Approximate values: calculated results with some random noise added.

In the approximate HSE06 description of Al on Hf's site next to Ta on Hf's site in monoclinic HfO2 (P21/c), the binding energy (positive if they attract) (between neutral defects) is 4.22 eV.
For a scandium substitutional on magnesium complexed with a scandium substitutional on magnesium in rock-salt MgO, we find the approximate HSE06 binding energy (positive if they attract) (between neutral defects) to be 0.8 eV.
We consider N on O's site next to a vacancy of Ga in InGaZnO4 (P2/m, an ordered alloy) (remark: the host may rearrange around N_O–v_Ga(0); the host may rearrange around v_Ga(0); v_Ga can rearrange into a lower defect), for which the approximate HSE06 binding energy (positive if they attract) (between neutral defects) is about 3.0 eV.
For Mg on Ti's site next to a vacancy of O in anatase TiO2 (I41/amd), the approximate HSE06 binding energy (positive if they attract) (between neutral defects) is 5.42 eV.
In approximate HSE06, the binding energy (positive if they attract) (between neutral defects) associated with sodium at an interstitial site complexed with aluminum on a lattice site in c-Si is about 1.38 eV.
For gallium on a lattice site complexed with gold on a lattice site in diamond cubic Si, the approximate HSE06 binding energy (positive if they attract) (between neutral defects) is 1.3 eV.
The entry for a phosphorus substitutional on germanium complexed with a carbon substitutional on silicon in zinc-blende SiGe (an ordered alloy) (remark: C_Si–P_Ge(0) can rearrange into a lower defect; C_Si(0) can rearrange into a lower defect) records the approximate HSE06 binding energy (positive if they attract) (between neutral defects) as about 0.02 eV.
Method: approximate HSE06; property: binding energy (positive if they attract) (between neutral defects); structure: an oxygen vacancy complexed with a calcium substitutional on aluminum in alpha-Al2O3; value: about 5.29 eV.
Applied to tin on a lattice site complexed with magnesium on a lattice site in diamond (C), approximate HSE06 gives the binding energy (positive if they attract) (between neutral defects) as about 5.15 eV.
